formula, space group, system, theory, remark, result
Na2Ra3Sr3Ca2B6N12(10-1), P-1, -, ML-r²SCAN, -, surface energy 0.8 J/m2
Au2(S2O5)(SO3)2, C2/c, hydrogen interstitial defect (H_i), ML-r2SCAN with HSE06 band edges, further charges may be stable, transition level above valence band (+1/0) 1.7 eV